# Estimates from a network trained on simulations for materials that may not exist

R-3m CuInO2(01-12) on F-43m AlAs(110) by ML-r²SCAN+rVV10 (remark: this method failed a lab check) → work per unit area to separate the interface into two free surfaces 1.16 J m⁻²
tetragonal HgCdTe2(100) [zincblende (110)]/cubic Mg2Ge(110) by ML-r²SCAN+rVV10 (remark: this method failed a lab check) → work per unit area to separate the interface into two free surfaces 1.14 J m⁻²
trigonal SnS2(0001)/cubic CaS(100) by ML-r²SCAN+rVV10 (remark: this method failed a lab check) → work per unit area to separate the interface into two free surfaces 0.32 J m⁻²
I4/mmm MoSi2(101) on P63mc ZnO(10-10) by ML-r²SCAN+rVV10 (remark: this method failed a lab check) → work per unit area to separate the interface into two free surfaces 1.89 J m⁻²
tetragonal CuGaTe2(110)/cubic InSb(110) by ML-r²SCAN+rVV10 (remark: this method failed a lab check) → work per unit area to separate the interface into two free surfaces 0.74 J m⁻²
hexagonal AuSn(0001)/cubic InP(111)A, lattice match 3 by ML-r²SCAN+rVV10 (remark: this method failed a lab check) → work per unit area to separate the interface into two free surfaces 1.59 J m⁻²
rhombohedral AlF3(11-20)/cubic Si(100) by ML-r²SCAN+rVV10 (remark: this method failed a lab check) → work per unit area to separate the interface into two free surfaces 0.73 J m⁻²
Cmme Pb2OClF(010) on Fm-3m PbS(111) by ML-r²SCAN+rVV10 (remark: this method failed a lab check) → work per unit area to separate the interface into two free surfaces 0.22 J m⁻²
orthorhombic CoB(001)/cubic C(110), lattice match 3 by ML-r²SCAN+rVV10 (remark: this method failed a lab check) → work per unit area to separate the interface into two free surfaces 4.60 J m⁻²
rock-salt LiF(100)/fcc Au(111) by ML-r²SCAN+rVV10 (remark: this method failed a lab check) → work per unit area to separate the interface into two free surfaces 0.46 J m⁻²
rhombohedral BiAlO3(11-20)/cubic Ge(110) by ML-r²SCAN+rVV10 (remark: this method failed a lab check) → work per unit area to separate the interface into two free surfaces 1.66 J m⁻²
hexagonal Ta2AlC(0001)/orthorhombic Ag3PS4(100) by ML-r²SCAN+rVV10 (remark: this method failed a lab check) → work per unit area to separate the interface into two free surfaces 3.20 J m⁻²
ferroelectric orthorhombic ZrO2(210)/monoclinic Ca3V2O8(100) by ML-r²SCAN+rVV10 (remark: this method failed a lab check) → work per unit area to separate the interface into two free surfaces 1.59 J m⁻²
tetragonal La2Pd2O5(100)/C15 PrMg2(100) by ML-r²SCAN+rVV10 (remark: this method failed a lab check) → work per unit area to separate the interface into two free surfaces 3.20 J m⁻²
rhombohedral FeBO3(10-11)/orthorhombic InGaN2(110) [wurtzite (10-10)] by ML-r²SCAN+rVV10 (remark: this method failed a lab check) → work per unit area to separate the interface into two free surfaces 1.20 J m⁻²
cubic SrPd2(111)/fcc Al(100), lattice match 4 by ML-r²SCAN+rVV10 (remark: this method failed a lab check) → work per unit area to separate the interface into two free surfaces 2.33 J m⁻²
Fd-3m Ti2C(100) on R-3m KDyS2(10-14) by ML-r²SCAN+rVV10 (remark: this method failed a lab check) → work per unit area to separate the interface into two free surfaces 1.21 J m⁻²
P4/nmm ThOS(001) on Pna21 CdP2(100) by ML-r²SCAN+rVV10 (remark: this method failed a lab check) → work per unit area to separate the interface into two free surfaces 0.54 J m⁻²
antifluorite Rh2P(100)/rock-salt LiF(100) by ML-r²SCAN+rVV10 (remark: this method failed a lab check) → work per unit area to separate the interface into two free surfaces 0.59 J m⁻²
hexagonal PtSn(10-11)/cubic CsPbBr3(100) by ML-r²SCAN+rVV10 (remark: this method failed a lab check) → work per unit area to separate the interface into two free surfaces 0.74 J m⁻²
orthorhombic ZrGeTe4(010)/tetragonal PrOI(001) by ML-r²SCAN+rVV10 (remark: this method failed a lab check) → work per unit area to separate the interface into two free surfaces 0.18 J m⁻²
P-3m1 La2O2S(0001) on Pm-3m SrTiO3(110) by ML-r²SCAN+rVV10 (remark: this method failed a lab check) → work per unit area to separate the interface into two free surfaces 1.26 J m⁻²
Fm-3m CaTe(100) on F-43m InAs(110), fit 2 by ML-r²SCAN+rVV10 (remark: this method failed a lab check) → work per unit area to separate the interface into two free surfaces 0.38 J m⁻²
orthorhombic YGe3(010)/monoclinic ZnV2O6(001) by ML-r²SCAN+rVV10 (remark: this method failed a lab check) → work per unit area to separate the interface into two free surfaces 2.32 J m⁻²
Pnma ZrPtGe(001) on R-3c GaF3(10-14) by ML-r²SCAN+rVV10 (remark: this method failed a lab check) → work per unit area to separate the interface into two free surfaces 1.77 J m⁻²
CsCl-type NdHg(110)/hexagonal MoS2(0001) by ML-r²SCAN+rVV10 (remark: this method failed a lab check) → work per unit area to separate the interface into two free surfaces 1.01 J m⁻²
zinc-blende BeTe(110)/cubic MgTe2(110) by ML-r²SCAN+rVV10 (remark: this method failed a lab check) → work per unit area to separate the interface into two free surfaces 0.52 J m⁻²
cubic ZrO2(111)/Td-TaIrTe4(001) by ML-r²SCAN+rVV10 (remark: this method failed a lab check) → work per unit area to separate the interface into two free surfaces 0.34 J m⁻²
cubic LaRu2(110)/tetragonal Cu2CdSiTe4(001) by ML-r²SCAN+rVV10 (remark: this method failed a lab check) → work per unit area to separate the interface into two free surfaces 2.20 J m⁻²
F-43m ZnS(110) on Fm-3m SnF3(100) by ML-r²SCAN+rVV10 (remark: this method failed a lab check) → work per unit area to separate the interface into two free surfaces 0.37 J m⁻²
hexagonal InGaO3(11-20)/cubic PbSe(100) by ML-r²SCAN+rVV10 (remark: this method failed a lab check) → work per unit area to separate the interface into two free surfaces 0.95 J m⁻²
cubic V3Sb(100)/cubic Mg2Sn(110), lattice match 2 by ML-r²SCAN+rVV10 (remark: this method failed a lab check) → work per unit area to separate the interface into two free surfaces 2.05 J m⁻²